Surrogate-model predictions

estimated r2SCAN+rVV10 run on TiGa₃(112) covered by Hf₅Ge₃(101̄0) finished: work of separation = 3.6 J/m²
estimated r2SCAN+rVV10 run on AgMg(110) on Ga2O3(010) (β-gallia structure) (remark: this method failed a lab check: a work of adhesion's change between two substrates) finished: work of separation = 2.3 J/m²
estimated r2SCAN+rVV10 run on Ba₂ZnN₂(110) covered by NbAu₂(101̄0) (remark: this method failed a lab check: work of separation) finished: work of separation = 2.8 J/m²
estimated r2SCAN+rVV10 run on AgBr(110) covered by NiAl(110) (remark: this method failed a lab check: work of separation) finished: work of separation = 1.3 J/m²
estimated r2SCAN+rVV10 run on I4/mcm W5Si3(100) on P213 OsSi(100) (remark: this method failed a lab check: work of separation) finished: work of separation = 4.1 J/m²
estimated r2SCAN+rVV10 run on I4/mmm Gd2BiO2(103) on Pm-3m LaZn(110) finished: work of separation = 1.7 J/m²
estimated r2SCAN+rVV10 run on Na₂PtO₂(001) covered by Pt(100) (remark: this method failed a lab check: work of separation) finished: work of separation = 1.1 J/m²
estimated r2SCAN+rVV10 run on ScAl₃(100) covered by ZrRh₃(111) finished: work of separation = 4.4 J/m²
estimated r2SCAN+rVV10 run on CuAl(001) covered by Ta₂Ni(101) finished: work of separation = 4.4 J/m²
estimated r2SCAN+rVV10 run on SrVO₃(110)–Mo(110) interface (remark: this method has passed no lab check, and failed one on pairs that react) finished: work of separation = 2.3 J/m²
estimated r2SCAN+rVV10 run on TlBr(100) covered by NaCl(100) finished: work of separation = 0.2 J/m²
estimated r2SCAN+rVV10 run on Pm-3m TlBr(110) on Pnma MoO3(100) finished: work of separation = 0.2 J/m²
estimated r2SCAN+rVV10 run on CoSi(100) covered by Cr(110) finished: work of separation = 4.1 J/m²
estimated r2SCAN+rVV10 run on Zr(0001) covered by SrHg(100) finished: work of separation = 2.4 J/m²
estimated r2SCAN+rVV10 run on MgF₂(110) covered by Ag₂MoO₄(110) finished: work of separation = 0.6 J/m²
estimated r2SCAN+rVV10 run on rhombohedral BaTiO₃(112̄0) covered by Bi₂Al₄O₉(100) finished: work of separation = 1.1 J/m²
estimated r2SCAN+rVV10 run on Tb(0001) covered by HoHg(110) finished: work of separation = 2.2 J/m²
estimated r2SCAN+rVV10 run on Ca₂GeO₄(100) covered by Al(111) (remark: this method failed a lab check: work of separation) finished: work of separation = 0.7 J/m²
estimated r2SCAN+rVV10 run on Fd-3m Ge(110) on P-4m2 AlInAs2(100) [zincblende (110)] finished: work of separation = 2 J/m²
estimated r2SCAN+rVV10 run on Pnma LaYO3(100) on R-3m KErS2(10-14) finished: work of separation = 0.9 J/m²
estimated r2SCAN+rVV10 run on Cd(101̄1) covered by TiRe(110) finished: work of separation = 2.9 J/m²
estimated r2SCAN+rVV10 run on trigonal GeO₂(101̄0) covered by Ba₃SiO₅(110) finished: work of separation = 3.3 J/m²
estimated r2SCAN+rVV10 run on trigonal GeO₂(101̄0) covered by MgTi₂O₅(001) finished: work of separation = 2.4 J/m²
estimated r2SCAN+rVV10 run on P4/mmm CoPt(100) on P63/mmc Ru(0001) finished: work of separation = 4.5 J/m²
estimated r2SCAN+rVV10 run on R-3m Bi4Se3(0001) on Fd-3m Si(111) (remark: this method failed a lab check: work of separation) finished: work of separation = 1.6 J/m²
estimated r2SCAN+rVV10 run on Fm-3m NdTe(100) on Fm-3m Ni(100) finished: work of separation = 2.4 J/m²
estimated r2SCAN+rVV10 run on PdCoO₂(011̄2) covered by CoGe₂(110) finished: work of separation = 2.4 J/m²
estimated r2SCAN+rVV10 run on Fm-3m ThO2(110) on F-43m InSb(110) finished: work of separation = 0.4 J/m²
estimated r2SCAN+rVV10 run on LaInO₃(001)–K(110) interface (remark: this method failed a lab check: a work of adhesion's change between two substrates) finished: work of separation = 1 J/m²
estimated r2SCAN+rVV10 run on Nb₃Pt(110) covered by SrPd₅(112̄1) finished: work of separation = 4.1 J/m²
estimated r2SCAN+rVV10 run on Cu₂MgSiSe₄(010) covered by AgAlS₂(101) finished: work of separation = 0.4 J/m²
estimated r2SCAN+rVV10 run on NbAu₂(101̄0) covered by TiSb₂(112) finished: work of separation = 3.4 J/m²